Values estimated by a neural network for known or invented materials (not calculations)

ML-HSE gives N at the Se position in GeSeS [P2<sub>1</sub>/c, no. 14] (remark: further charges may be stable) an E(0/-) - E<sub>VBM</sub> of 0.98 eV.
ML-r²SCAN predicts that Li<sub>2</sub>Fe<sub>2</sub>Ru<sub>2</sub>O<sub>9</sub> [Pbcn, no. 60] has a formation energy per atom of -1.55 eV/atom.
ML-r2SCANh gives Li<sub>2</sub>Be<sub>5</sub>Ga<sub>4</sub>As<sub>5</sub>P<sub>3</sub> [P4/mmm, no. 123] an ε<sub>inf</sub> of 9.7.
ML-HSE gives MgMnSe<sub>2</sub> [P3m1, no. 156] an ε<sub>inf</sub> of 4.75.
ML-r2SCAN+rVV10 with HSE06 band edges predicts that V(110) on SrF2(111) (fluorite structure) has a φ<sub>Bn</sub> of 2.35 eV.
ML-r²SCAN gives Zr<sub>3</sub>Sr deposited on ZrO<sub>2</sub> (remark: a learned potential made the glass) a rigid work of separation of 3.17 J m-2.
ML-r²SCAN gives Ba2Hf2Ge3O12 [P21] a predicted VBM–CBM gap of 4.61 eV.
ML-r2SCAN with hybrid band edges gives an InGaSb<sub>2</sub> channel with a BaSrO (70% Ba) dielectric (remark: a learned potential made the glass; this method failed a lab check) a conduction band offset (Ba<sub>0.7</sub>Sr<sub>0.3</sub>O<sub>1</sub> relative to InGaSb<sub>2</sub>) of 1.85 eV.
ML-r2SCAN+rVV10 predicts that amorphous silver-selenium (3 at.% Ag and 97 at.% Se) (remark: a learned potential made the glass) has a modulus of elasticity in tension of 13.3 GPa.
an ML model of a learned potential predicts that a-Si<sub>13.4</sub>Sc<sub>11.2</sub>Al<sub>10.1</sub>Y<sub>2.6</sub>O<sub>62.7</sub> has a specific mass of 3.08 g/cc.
ML-r2SCAN+rVV10 with HSE06 band edges predicts that CaF<sub>2</sub>(110) (Fm-3m) deposited on Ge<sub>2</sub>As<sub>2</sub>Te<sub>5</sub>(0001) (P-3m1) has a valence band offset (CaF<sub>2</sub> relative to Ge<sub>2</sub>As<sub>2</sub>Te<sub>5</sub>) of -4.25 eV.
ML-r²SCAN predicts that Sc<sub>2</sub>MnPt<sub>3</sub>Si<sub>4</sub> [P-4m2, no. 115] has a plasma frequency ω<sub>p</sub> of 2.92 eV.
ML-r²SCAN gives Lu<sub>2</sub>GeO<sub>5</sub> [Pnnm, no. 58] a shear elastic modulus of 60 GPa.
ML-r²SCAN gives Ca<sub>9</sub>Zn<sub>8</sub>In<sub>12</sub>Sn<sub>3</sub> [Cm, no. 8] a predicted VBM–CBM gap of 0.00 eV.
ML-HSE06 + spin-orbit coupling gives the In<sub>0.3125</sub>Ga<sub>0.6875</sub>As<sub>0.375</sub>Sb<sub>0.625</sub>–In<sub>0.5625</sub>Al<sub>0.4375</sub>As<sub>0.5</sub>P<sub>0.1875</sub>Sb<sub>0.3125</sub> heterointerface, pseudomorphic on InAs(110) (remark: this method failed a lab check) a conduction band offset (In<sub>0.5625</sub>Al<sub>0.4375</sub>As<sub>0.5</sub>P<sub>0.1875</sub>Sb<sub>0.3125</sub> relative to In<sub>0.3125</sub>Ga<sub>0.6875</sub>As<sub>0.375</sub>Sb<sub>0.625</sub>) of 0.18 eV.
ML-r2SCAN+rVV10 predicts that Ag(111) on an AlN(10−10) (wurtzite structure) substrate (remark: this method failed a lab check) has a work of separation W<sub>sep</sub> of 1.50 J m-2.
ML-r²SCAN predicts that Hf3TaRu4 [Im-3m] has a plasma frequency ω<sub>p</sub> of 4.48 eV.
ML-r²SCAN gives La<sub>2</sub>Zn<sub>4</sub>Ni<sub>15</sub>Sn<sub>9</sub> [Cmmm, no. 65] (remark: without LO-TO splitting) a highest Γ-point phonon frequency of 264 1/cm.
ML-r2SCAN+rVV10 gives a-Ca<sub>30.1</sub>Si<sub>12.2</sub>Al<sub>1.3</sub>O<sub>56.4</sub> (remark: a learned potential made the glass) a gravimetric density of 2.93 g/cc.
ML-r²SCAN gives the (11-21) face of CaSn<sub>4</sub>O<sub>9</sub> [P321, no. 150] a γ<sub>surf</sub> of 1.12 J m-2.
ML-r²SCAN predicts that ordered MnZr<sub>1.5</sub>Ti<sub>0.5</sub>N<sub>3</sub> [C2/m, no. 12] has a formation energy per atom of -1.48 eV/atom.
ML-r²SCAN predicts that the (111) face of Cu<sub>2</sub>As<sub>2</sub>Pd<sub>3</sub>Pt<sub>9</sub> [I4/mmm, no. 139] has a γ<sub>surf</sub> of 1.55 J m-2.
ML-r²SCAN predicts that a neutral vacancy on the Er sublattice in ErLuTe<sub>2</sub> [P2<sub>1</sub>/m, no. 11] (Er-rich conditions) has a formation energy E<sub>f</sub> of 0.50 eV.
ML-RPBE gives the (151) face of Zr<sub>4</sub>RhAg [Cmmm, no. 65] an E<sub>ads</sub>(C) from RPBE of 0.52 eV.
an ML model of the study of adsorption in HSE06+D4 (starting from r2SCAN+rVV10's structures) gives the (1 0 0) face of monoclinic Cd₂Ge₂SbP₃ [C2] an E<sub>ads</sub> of CO (HSE06+D4) of -0.33 eV.
ML-r²SCAN gives the (112) face of Te<sub>2</sub>S<sub>4</sub> [C2/m, no. 12] an ionisation energy of 5.60 eV.
ML-r2SCAN+rVV10 with HSE06 band edges gives Sn vacancy in SnAsS [Pnna] (in the growth that favours it most) (remark: further charges may be stable) a formation energy with the Fermi level at midgap of 2.15 eV.
ML-r2SCAN+rVV10 predicts that a film of ScAl<sub>3</sub>N<sub>4</sub>(010) (Cm) [wurtzite (11-20)] on GaN(110) (F-43m) (remark: this method failed a lab check) has a work of separation W<sub>sep</sub> of 3.37 J m-2.
ML-r²SCAN gives Y3CoZn [P-1] (remark: without LO-TO splitting) a highest Γ-point phonon frequency of 200 1/cm.
ML-r2SCAN+rVV10 with HSE06 band edges predicts that H in an interstitial position in ordered AlSb<sub>0.8</sub>P<sub>0.2</sub> [Pna2<sub>1</sub>, no. 33] (remark: further charges may be stable) has an E(0/-) - E<sub>VBM</sub> of 0.58 eV.
ML-RPBE predicts that the (110) face of Y<sub>8</sub>CrNi<sub>2</sub>Rh<sub>2</sub>Se<sub>10</sub> [Fdd2, no. 43] has an adsorption energy of HCOO calculated with the RPBE functional of -2.50 eV.
ML-r²SCAN predicts that TaRh3 on ZnO(10-10) has an interface energy of 1.63 J m-2.